Wherever a method is named below, the value is a machine-learned estimate of what it would give, not a calculation or measurement. Some random noise has been added.

The ML-estimated r2SCAN number for the interfacial dopant segregation energy of a-Hf₀.₅Zr₀.₅O₁.₄₅N₀.₃₆ on Si(100) with N at an interstitial site at the interface (remark: an idealized interface; a learned potential made the glass) is -0.9 eV.
The interface segregation energy for Cu at an interstitial site at the interface of Ge(100) with an overlayer of a-Sc₀.₉Si₀.₁O₁.₅₅ (remark: an idealized interface; a learned potential made the glass), according to ML-estimated r2SCAN, is -1.4 eV.
In this work, the work of adhesion (energy per area to part the interface into relaxed surfaces, leaving the impurity where the energy is lower) for Ni(001) on BiOCl(001) (matlockite structure) with H at 11.9 atoms per nm² trapped beneath the film (remark: this method failed a lab check: a work of adhesion's change between two substrates) at the ML-estimated r2SCAN+rVV10 level is 0.6 J/m².
With the ML-estimated HSE06 functional, the neutral-interstitial binding energy for S at an interstitial site attached to a vacancy decorated with one Ge on adjacent substitutional sites in diamond cubic Si works out to 5.0 eV.
Modelling the complex formed by an interstitial hafnium atom and an interstitial manganese atom in CuAu-I ordered In0.5Ga0.5As (P-4m2, ordered arrangement of the alloy atoms) with ML-estimated HSE06, one finds that the binding energy of the complex (neutral pair from neutral constituents, energy cost of separating the pair) is 1.8 eV.
The ML-estimated r2SCAN functional places the dopant segregation energy (best interface site relative to the semiconductor interior, negative if the interface is preferred) for the Sn-on-Ge substitution where TiSi₂ meets Ge(100) (remark: an idealized interface) at -0.4 eV.
For a defect pair of substitutional cadmium on the silicon site and substitutional hydrogen on the germanium site (CdSi–HGe) in zinc blende Si0.5Ge0.5 (an ordered alloy), ML-estimated HSE06 gives the binding energy of the complex for neutral defects (positive if bound) as 1.7 eV.
Note that the ML-estimated r2SCAN segregation energy (best interface site versus semiconductor bulk, negative values favour pile-up) for Sn on a host lattice site sitting between the NiGa film and the SiGe(110) surface (remark: an idealized interface) is -0.1 eV.
The ML-estimated r2SCAN+rVV10 number for the work of separation (relaxed separated slabs minus the joined interface, per unit area, with the impurity on its preferred side) of Fe(110) on BaO-ended BaSnO₃(001) (cubic perovskite structure) with an amount of S equivalent to 0.72 ML where the two meet (remark: this method failed a lab check: a work of adhesion's change between two substrates) is 0.3 J/m².
The ML-estimated HSE06 pair binding energy (> 0 is attractive) for neutral pair from neutral constituents for Cd on Si's site next to interstitial Sc in Si2N2O (Cmc21) is 6.9 eV.
The ML-estimated r2SCAN prediction for the relaxed work of adhesion of Cu(111) in contact with Ga₂O₃(100) (β-gallia structure) across an interface containing a sheet density of 5.7e14 B atoms per cm² (remark: not checked against measurements) is about 0.9 J/m².
If ML-estimated HSE06 is used for N on O's site next to Si on O's site in wurtzite ZnO (P63mc), the resulting binding energy for neutral pair from neutral constituents (positive means attraction) is 1.3 eV.
The predicted work of adhesion (energy per area to part the interface into relaxed surfaces, leaving the impurity where the energy is lower) for SrHfO₃(001) (orthorhombic perovskite structure) covered first with H at 13.8 atoms per nm² and then with Pt(001) (remark: this method failed a lab check: a work of adhesion's change between two substrates), using ML-estimated r2SCAN+rVV10, is 1.13 J/m².
The table lists the ML-estimated r2SCAN relaxed work of separation for the NiAl(110)/TaN(11-20) (ε-TaN structure) stack with H impurities at 4.8e14 cm⁻² between the layers (remark: not checked against measurements) as 0.9 J/m².
In the case of In$_\text{Hf}$-v$_\text{Hf}$ in monoclinic ordered Hf$_{0.5}$Zr$_{0.5}$O$_{2}$ (Pc, an ordered alloy), the pair binding energy for neutral pair from neutral constituents (energy cost of separating the pair) from ML-estimated HSE06 is -0.32 eV.
If ML-estimated r2SCAN is used for the Ce(001)/Ta₂C(01-11) (anti-CdI2 structure) interface after the addition of 4.8 atoms/nm² of Mn (remark: not checked against measurements), the resulting relaxed work of separation (impurity left on the energetically preferred surface) is 3.2 J/m².
ML-estimated HSE06 binding energy (positive if they attract) (between neutral defects) for Ge on Y's site next to W on Y's site in cubic Y2O3 (Ia-3): about 1.5 eV.
